Surrogate-model predictions

C on the Al sublattice in the first coordination shell of Li on the Al sublattice in alpha-Al2O3 (space group R-3c) was studied in ML-estimated HSE06 (remark: shallow levels aren't counted), where its transition level for -2/-3 relative to the VBM equals 5.87 eV.
Within estimated HSE06, Sr at a site normally held by Hf in the first coordination shell of a single Cr interstitial in HfO2 (space group Pca21) is found to have a binding energy (positive if they attract) (Sr_Hf(0) + Cr_i(+3) → Sr_Hf–Cr_i(+3)) of 1.22 eV.
Within ML-HSE06, a N atom at an interstitial site beside a F interstitial in 4H-SiC is found to have an energy gain upon F_i(-1) + N_i(-1) → F_i–N_i(-2) of 0.45 eV.
One C atom in an interstitial position directly beside one Mn atom in an interstitial position in Si-I was studied in estimated HSE06, where its complex binding energy, C_i(-1) + Mn_i(0) → C_i–Mn_i(-1) equals 2.23 eV.
A single Mn interstitial and Cl on the N sublattice side by side in wurtzite AlN was studied in ML-predicted HSE06, where its neutral-state association energy equals 0.75 eV.